AlSe2 in C2/m was studied in ML-r2SCAN+rVV10, where its elastic constant (C66) equals 11 GPa. Within ML-r2SCAN, intermetallic Mg8Ga4Cu3Ag9 in P4/mmm is found to have an absorption of a small sphere in water (700 to 1350 nm) of 2.5 μm²/μm³. Within ML-r2SCAN+rVV10, BaAl2SnS6 (barium aluminum tin sulfide) in C2/c is found to have a hydrostatic bulk modulus of 54 GPa. Within ML-r2SCAN+rVV10, CaZnSe2 in R3m is found to have a vibrational free energy (100 K) of 21 meV/atom.